Estimates, from a fitted model

Columns: ML-estimated fundamental band gap [electronvolts]; ML-estimated highest Γ-point phonon frequency [cm⁻¹]; ML-estimated high-frequency dielectric constant
NaB3P2Se10 (I41/a) is 2.53 801 5.6
NaY₀.₀₁Sc₀.₉₉Se₂O₆ is 5.47 864 3.18
AuSb(BiS₃)₂ is 1.07 338 12.0
Ba3.84Sr0.16LiGa5Se12 is 2.63 370 5.5
EuNdCuSe₃ is 1.71 190 7.7
BC₀.₀₆N₀.₉₄ is 5.55 1409 3.94
InSnPSe is 0.65 299 10.7
TlBiB₀.₃₄Tm₁.₆₆S₆ is 1.54 574 7.7
AgAl0.91Ga0.09Te2 is 2.11 321 7.2
In₈S₁.₈Te₁₃.₂ is 1.02 273 10.3
Al₀.₄₈Ga₀.₅₂Sb₀.₄P₀.₆ is 1.73 422 9.7
RbBa₂Sb₃O₁₀ is 3.34 801 3.54
CsH₃S₂O₆ is 6.60 2307 2.46
S₆AgPbP₂ is 2.14 590 7.0
K₂S₀.₉₂O₀.₀₈ is 2.14 207 2.97
Ba3Gd2(AsS4)4 is 2.57 450 5.4